Surrogate-model predictions

surrogate HSE06 predicts that substitutional Au on the Si sublattice next to F in place of one Si atom in silicon has a neutral complex dissociation energy of 2.39 eV.
ML-predicted HSE06 predicts that the 1NN complex of Zn occupying one Zr site with Cr at an interstitial site in HfZrO4 in Pc (an ordered alloy) has a binding energy associated with Zn_Zr(-2) + Cr_i(+1) → Zn_Zr–Cr_i(-1) of 1.19 eV.
ML-estimated HSE06 gives the 1NN complex of the Pd-on-Si substitution with Sb at a site normally held by Si in 4H-SiC a binding energy (positive if they attract) (Fermi level at the conduction band's bottom) of 0.76 eV.
estimated HSE06 predicts that one K atom in an interstitial position with one P atom in place of a host O atom as its nearest neighbour in monoclinic HfO2 has a binding energy (positive if they attract) (P_O(+1) + K_i(+1) → P_O–K_i(+2)) of 0.16 eV.
estimated HSE06 gives an extra H atom between lattice sites immediately neighbouring Re substituting for Al in α-Al2O3 an energy released by the reaction Re_Al(+2) + H_i(+1) → Re_Al–H_i(+3) of -0.71 eV.
surrogate HSE06 predicts that Ba on Zr's site next to Sc on Zr's site in monoclinic ZrO2 has a neutral complex dissociation energy of 1.03 eV.
ML-predicted HSE06 gives the Sr_Ga-F_i complex in wurtzite GaN a fixed-charge binding energy (q = 0) of 1.26 eV.
surrogate HSE06 gives an interstitial Cl atom next to the Zn_B substitutional defect in cubic BN a binding energy (positive if they attract) (Zn_B(-1) + Cl_i(0) → Zn_B–Cl_i(-1)) of 0.74 eV.
estimated HSE06 gives interstitial Na next to interstitial O in beta-Ga2O3 a E_B (neutral) of 1.51 eV.
ML-HSE06 gives Sn on Al's site next to interstitial H in wurtzite AlN an equilibrium binding energy at the conduction band's bottom of -0.09 eV.